Machine-learning estimates for real and hypothetical materials (not first-principles results):

## P4/nmm BiOCl(001) on P212121 Ag2GeO3(001)
ML-r2SCAN+rVV10 results
remark: this method failed a lab check
work of separation: 0.53 J/m²

## platinum ditelluride (0001) on top of lanthanum tantalate (001)
ML-r2SCAN+rVV10 with HSE06 band edges results
remark: this method failed a lab check
electron barrier: 2.59 eV

## CsPaAs2 (R-3m, rhombohedral)
ML-r2SCAN+rVV10 results
mean lattice thermal conductivity with one isotope of each element at 300 K by the Boltzmann equation in r2SCAN: 3.5 W/(m K)

## Nb6CoIr (P4/nbm, tetragonal)
ML-r²SCAN results
plasma frequency: 3.52 eV